| Compound | Space group | System | Method | Remark | Result |
|---|---|---|---|---|---|
| BaIrCuAl | R3m | - | ML-r²SCAN | - | bulk modulus B<sub>0</sub> 68 GPa |
| ZrSi/O-terminated diamond(001) contact | - | - | ML-r²SCAN with HSE06 band edges | this method failed a lab check | electron Schottky barrier 3.32 eV |
| NaAu<sub>9</sub>Zn<sub>3</sub> (100) surface | C2/m, No. 12 | - | ML-r²SCAN | - | work function 4.29 eV |
| La<sub>24</sub>YIn<sub>7</sub>O<sub>48</sub> | Cm, No. 8 | V<sub>O</sub> center | an ML model of the study of a defect (r²SCAN, against HSE06's band edges) | further charges may be stable | defect formation energy at mid-gap under the most favorable growth conditions 0.34 eV |
| Ca<sub>2</sub>Ni<sub>2</sub>SO<sub>3</sub> | P6/mmm, No. 191 | - | ML-r²SCAN+rVV10 | - | estimated electronic band gap 0.87 eV |
| GaAs<sub>0.6875</sub>Sb<sub>0.3125</sub>–AlAs<sub>0.5</sub>P<sub>0.5</sub> heterointerface grown on GaAs<sub>0.5625</sub>P<sub>0.4375</sub>(001) | - | - | ML-HSE06+SOC | this method failed a lab check | VBO (GaAs<sub>0.6875</sub>Sb<sub>0.3125</sub> − AlAs<sub>0.5</sub>P<sub>0.5</sub>) 1.42 eV |
| MoSi<sub>2</sub>(110)/monolayer GaS contact | - | - | ML-r²SCAN+rVV10 | - | unrelaxed work of separation W<sub>sep</sub> 0.58 J m-2 |
| V<sub>2</sub>Se<sub>9</sub> | C2/c, No. 15 | - | ML-r²SCAN+rVV10 | without LO-TO splitting | maximum zone-center phonon frequency (no LO-TO splitting) 358 cm⁻¹ |
| AcUN3 | R-3c | - | ML-r²SCAN | - | electron effective mass 3.5 m_e |
| Ti2VBC2 | Cmcm | - | ML-r²SCAN | - | E<sub>form</sub> -0.88 eV atom⁻¹ |
| In<sub>0.625</sub>Ga<sub>0.375</sub>As<sub>0.5625</sub>P<sub>0.4375</sub>–Zn<sub>0.1875</sub>Cd<sub>0.3125</sub>Mg<sub>0.5</sub>Se heterointerface grown on GaAs(110) | - | - | ML-HSE06+SOC | this method failed a lab check | CBO (Zn<sub>0.1875</sub>Cd<sub>0.3125</sub>Mg<sub>0.5</sub>Se − In<sub>0.625</sub>Ga<sub>0.375</sub>As<sub>0.5625</sub>P<sub>0.4375</sub>) 0.24 eV |
| C<sub>8</sub>H<sub>8</sub>Br<sub>2</sub>CoN<sub>2</sub>S<sub>2</sub> (010) surface | C2/c, No. 15 | from the bulk band edges | ML-HSE | - | ionization potential (IP) 6.62 eV |
| LaMn2Ni2Ir4 | P213 | - | ML-r²SCAN | - | estimated electronic band gap 0.00 eV |
| amorphous La87Si13 oxide | - | - | an ML model of a learned potential | - | mass density 5.70 g/cm3 |
| Ca<sub>3</sub>AlSb<sub>3</sub> (001) surface | Cmce, No. 64 | - | an ML model of the study of adsorption in HSE06+D4 (starting from r²SCAN+rVV10's structures) | - | O adsorption energy (HSE06+D4) 0.09 eV |
| Si<sub>0.8</sub>N<sub>0.14</sub>O<sub>0.06</sub> glass (ρ = 2.383 g/cm³) | - | - | ML-r²SCAN+rVV10 | a learned potential made the glass | Young modulus 122 GPa |
| Zr<sub>2</sub>AgSi | P4/n, No. 85 | - | ML-r²SCAN | - | intraband plasma frequency 2.53 eV |
| β-Al0.75In0.5Ga0.75O3/β-Al0.5Ga1.5O3 on β-Al0.75Ga1.25O3(001) | - | - | an ML model of a dielectric-dependent hybrid+SOC | this method failed a lab check | CBO (β-Al<sub>0.5</sub>Ga<sub>1.5</sub>O<sub>3</sub> − β-Al<sub>0.75</sub>In<sub>0.5</sub>Ga<sub>0.75</sub>O<sub>3</sub>) 0.44 eV |
| Ag<sub>2</sub>Cr<sub>3</sub>NbS<sub>8</sub> (001) surface | C2, No. 5 | - | ML-r²SCAN | - | surface energy 0.58 J m-2 |
| film of Bi(0001) on SrO(110) (rock salt type) | - | - | ML-r²SCAN+rVV10 with HSE06 band edges | - | electron Schottky barrier 1.74 eV |
| Pm-3m Ba3SnO(100) on P4mm PbTiO3(100) | - | - | ML-r²SCAN+rVV10 with HSE06 band edges | this method failed a lab check | electron Schottky barrier 0.25 eV |
| Y<sub>4</sub>Hf<sub>2</sub>Se<sub>3</sub>S<sub>3</sub>O<sub>4</sub> | C2/m, No. 12 | - | ML-r²SCAN | - | bulk modulus B<sub>0</sub> 85 GPa |
| Cu4CrTe4 | I-42m | - | ML-HSE | - | estimated electronic band gap 0.00 eV |
| CaMgCu<sub>2</sub>N<sub>2</sub> | C2/c, No. 15 | - | ML-r²SCAN | - | rigidity modulus 49 GPa |
| TlPt<sub>2</sub>Se<sub>3</sub> | P-3m1, No. 164 | O<sub>Se</sub> center | ML-HSE | further charges may be stable | acceptor ionization energy (-1/0) 1.00 eV |
| hexagonal Os(10-10)/cubic C(111), coincidence cell 3 | - | - | ML-r²SCAN+rVV10 | this method failed a lab check | work of separation 6.06 J m-2 |
| K4 Na1 O12 Pu3 | Im-3m, no. 229 | - | ML-HSE | - | estimated electronic band gap 2.19 eV |
| erbium disilicate (Er<sub>2</sub>Si<sub>2</sub>O<sub>7</sub>) | C2/m, No. 12 | (110) facet | an ML model of the study of adsorption in HSE06+D4 (starting from r²SCAN+rVV10's structures) | - | CO adsorption energy (HSE06+D4) -0.39 eV |
| Y(0001) on C(0001) (graphite structure) | - | - | ML-r²SCAN+rVV10 | this method failed a lab check | work of separation 1.57 J m-2 |
| TiS<sub>2</sub>/monolayer HfSe<sub>2</sub> contact | - | - | ML-r²SCAN+rVV10 | - | unrelaxed work of separation W<sub>sep</sub> 0.24 J m-2 |
| Si<sub>0.625</sub>Ge<sub>0.375</sub>–Ge<sub>0.90625</sub>Sn<sub>0.09375</sub> heterointerface grown on Si(001) | - | - | ML-HSE06+SOC | this method failed a lab check | VBO (Si<sub>0.625</sub>Ge<sub>0.375</sub> − Ge<sub>0.90625</sub>Sn<sub>0.09375</sub>) -0.87 eV |
| AgIn (10-14) surface | P6<sub>3</sub>/mmc, No. 194 | - | an ML model of the study of adsorption in HSE06+D4 (starting from r²SCAN's structures) | - | H adsorption energy (HSE06+D4) 0.25 eV |